| crystal | space group | system | theory | remark | result |
|---|---|---|---|---|---|
| In0.875Ga0.125As/In0.625Al0.3125Ga0.0625As on GaAs(001) | - | - | ML-HSE06 + spin-orbit coupling | this method failed a lab check | VBO (first layer relative to the second layer) 0.24 eV |
| a-Si₀.₆₃Sc₀.₃La₀.₀₇O₁.₂₅N₀.₃₇ | - | - | ML-r²SCAN | a learned potential made the glass | formation energy per atom -2.72 eV per atom |
| AgSn4As3 | Pmmn | - | ML-r²SCAN | - | E_form 0.00 eV per atom |
| a-W₈₂B₁₁Ga₇ | - | - | ML-r²SCAN | a learned potential made the glass | formation energy per atom 0.30 eV per atom |
| In₀.₁₈₇₅Ga₀.₈₁₂₅As₀.₆₂₅Sb₀.₃₇₅–AlAs₀.₇₅P₀.₂₅ heterointerface, strained to GaAs (001) | - | - | ML-HSE06 + spin-orbit coupling | this method failed a lab check | CBO (second layer relative to the first layer) -0.02 eV |
| P6₃mc CdSe(101̄0) with a P4/nmm PbClF(001) overlayer | - | - | ML-r2SCAN+rVV10 | this method failed a lab check | interfacial work of separation 0.31 J/m² |
| Fdd2 TiP₂S₆(100) covered by Pm3̄m Cu₃Au(100) | - | - | ML-r2SCAN+rVV10 with HSE06 band edges | this method failed a lab check | n-SBH 0.58 eV |
| (010)-oriented CoO₂F₂ surface | P2₁/c, #14 | from the bulk band edges | ML-r2SCAN+rVV10 | - | ionization energy 6.97 eV |